Machine-learning estimates, not calculations

ML-HSE06 predicts that Sc on Al's site next to Zr on Al's site in alpha-Al2O3 (R-3c) (remark: shallow levels aren't counted) has a charge-state transition level (2-/-) referenced to the VBM of 7.62 eV. surrogate HSE06 gives F substituting for C complexed with Cl substituting for C in 4H-SiC (remark: shallow levels aren't counted) a charge-state transition level (3+/4+) referenced to the VBM of 1.18 eV.